Formula & Space group & Theory & Density of states at the Fermi level [per eV per atom] \\
\hline
La3As4 & Fdd2 & ML-r2SCAN+rVV10 & 0.346 \\
orthorhombic Y4Ti2Al6InNi8 & Amm2 & ML-DFT (r2SCAN) & 0.563 \\
GaNi7Bi6Te2PtRh2 & I4mm & ML-DFT (r2SCAN) & 0.536 \\
hexagonal Mo4PdAu & P63/mmc & ML-DFT (r2SCAN) & 0.75 \\